Rough figures, taken from calculations and perturbed at random

Formula & Space group & Case & Theory & ΔEm for 3D migration [eV] \\
\hline
diamond-cubic Ge & Fd-3m, #227 & Pt interstitial migration, neutral & approximate hybrid DFT (HSE06) & 0.61 \\